Estimated by a model fitted to DFT

We ran surrogate r2SCAN+rVV10 on titanium diboride (10$\bar{1}$2) on top of potassium bismuthide (10$\bar{1}$1) (remark: this method failed a lab check: work of separation) and found that its interface separation energy is 1.41 J m⁻². We ran surrogate r2SCAN+rVV10 on Ba$_2$ZrO$_4$(001) on top of calcium bromide (100) and found that its interface separation energy is 0.24 J m⁻².